# Values estimated by a neural network for real and hypothetical materials

C89O11 glass (density 3.050 g/cm³) by ML-r²SCAN+rVV10 (remark: a learned potential made the glass) -> modulus of elasticity 621 GPa
Y0.92Sc0.08O0.63N0.58 glass by ML-r²SCAN+rVV10 (remark: a learned potential made the glass) -> modulus of elasticity 104 GPa
amorphous Hf81Al12Si7 oxynitride with 18% N by ML-r²SCAN+rVV10 (remark: a learned potential made the glass) -> modulus of elasticity 154 GPa
amorphous As30Sb22Si21Te27 by ML-r²SCAN+rVV10 (remark: a learned potential made the glass) -> modulus of elasticity 28 GPa
amorphous Sn81In11Si8 oxide by ML-r²SCAN+rVV10 (remark: a learned potential made the glass) -> modulus of elasticity 120 GPa
Se54As36Ge10 glass by ML-r²SCAN+rVV10 (remark: a learned potential made the glass) -> modulus of elasticity 16 GPa
amorphous Ag68Ti20Al12 oxynitride with 59% N by ML-r²SCAN+rVV10 (remark: a learned potential made the glass) -> modulus of elasticity 81 GPa
amorphous Si68P22Al10 oxide by ML-r²SCAN+rVV10 (remark: a learned potential made the glass) -> modulus of elasticity 63 GPa